## Cs5 F6 K1 [C2/m]
ML-r²SCAN + spin-orbit coupling results
spin-orbit-induced spin splitting in the valence band: 0.00 meV

## Al2 Ni3 Zn1 [P4/mmm]
ML-r²SCAN results
lowest principal unscreened plasma frequency: 6.10 eV

## Au2 Ca1 Cd1 Pd2 [P-3m1]
ML-r²SCAN results
binding energy per atom relative to free atoms (SOC included): 3.61 eV/atom

## Ag4 Rh5 Ti1 [P4/mmm]
ML-r²SCAN results
real part of the relative permittivity at 633 nm: -7.4

## Mo1 O4 Zn1 [Cmmm]
ML-HSE06 results
electronic polarizability volume: 9.2 Å³ per formula unit

## Ga6 Ir3 Pd4 Pt3 Rh3 [Immm]
ML-r²SCAN results
interband part of Im ε(ω) at a photon energy of 1.5 eV: 30.7

## cubic Laves phase NdMg2 (100) on hexagonal Si3N4 (10-10)
ML-r²SCAN+rVV10 results
dipole potential step across the interface: -1.79 eV

## amorphous C53Al47 at 2.815 g/cm³
ML-r²SCAN+rVV10 results
remark: a learned potential made the glass
average bond length d_avg: 1.909 Å

## Au1 Ir1 Rh2 [Cmmm]
ML-r²SCAN results
energy of the lowest plasmon mode: 14.1 eV

## Y2PdAu3Al4 [Pnma]
ML-r²SCAN results
spectral width of the hyperbolic regime: 0.000 eV

## Bi1 La1 O2 S1 [I4mm]
ML-r²SCAN results
me* (∥ ab): 0.29 m0

## SbMn7O12 [Im-3]
ML-r²SCAN+U results
logarithmic volume derivative of the magnetic moment: 0.22